Estimates from a network trained on simulations for materials that may not exist (not calculations)

With ML-DFT (r2SCAN), we obtain for MgPdRhGe [F-43m] a plasma frequency ωp of 6.02 eV. Calculations on Ag4Cr3CaAs3N2 [R-3m, No. 166] with ML-DFT (r2SCAN) yield a plasma frequency ωp of 2.50 eV. With ML-DFT (r2SCAN), we obtain for PbPd12Cd3O16 [Cm, No. 8] a plasma frequency ωp of 0.86 eV. With ML-r2SCAN+U, we obtain for NiZnCu2O5 [C2/m, No. 12] a plasma frequency ωp of 1.17 eV. Calculations on Sc3IrI3 [I4132] with ML-r2SCAN+rVV10 yield a plasma frequency ωp of 1.23 eV. Calculations on Al2Mo2N [P6_3/mmc, No. 194] with ML-DFT (r2SCAN) yield a plasma frequency ωp of 4.12 eV. Calculations on MnBiTe [P21/c] with ML-r2SCAN+rVV10 yield a plasma frequency ωp of 2.62 eV. Calculations on U3La2Te4 [Immm, No. 71] with ML-r2SCAN+rVV10 yield a plasma frequency ωp of 2.19 eV. Calculations on AuYTe2 [Pm, No. 6] with ML-r2SCAN+rVV10, from the Fermi surface yield a mean plasma frequency of 1.06 eV. With ML-r2SCAN+rVV10, we obtain for Bi4AgPt3Ba2 [P-4m2, No. 115] a plasma frequency ωp of 3.76 eV. Calculations on SnPdRh [P6_3/mmc, No. 194] with ML-DFT (r2SCAN) yield a plasma frequency ωp of 4.73 eV. With ML-DFT (r2SCAN), we obtain for Na2ZnCuHg12 [P4/m] a plasma frequency ωp of 5.55 eV. With ML-DFT (r2SCAN), we obtain for PdWBaAs2 [I-4m2, No. 119] a plasma frequency ωp of 2.24 eV. With ML-DFT (r2SCAN), we obtain for SnCu2Ba [R-3m, No. 166] a plasma frequency ωp of 4.34 eV. With ML-DFT (r2SCAN), we obtain for GaNiLa4 [C2/c, No. 15] a plasma frequency ωp of 2.23 eV. With ML-DFT (r2SCAN), we obtain for Zn5Ta4Sc [P4/mmm, No. 123] a plasma frequency ωp of 3.78 eV. With ML-DFT (r2SCAN), we obtain for Ti5Al2 [P212121] a plasma frequency ωp of 1.36 eV. With ML-DFT (r2SCAN), we obtain for BiIrMg2 [P4/mmm, No. 123] a plasma frequency ωp of 7.13 eV. Calculations on Al4GaRu4Ge [P4mm, No. 99] with ML-DFT (r2SCAN) yield a plasma frequency ωp of 4.01 eV. Calculations on HfAlSn4S2 [P6_3/mmc, No. 194] with ML-DFT (r2SCAN) yield a plasma frequency ωp of 5.21 eV. Calculations on ZrY2Sb3 [C2/m, No. 12] with ML-DFT (r2SCAN) yield a plasma frequency ωp of 3.55 eV. Calculations on Au21BiCu2La6 [P-4m2, No. 115] with ML-DFT (r2SCAN) yield a plasma frequency ωp of 3.28 eV. With ML-DFT (r2SCAN), we obtain for Sr8Y8Ga4CuNi [P4/nmm] a plasma frequency ωp of 1.56 eV. Calculations on FeCrCa2 [R3m, No. 160] with ML-DFT (r2SCAN) yield a plasma frequency ωp of 2.58 eV.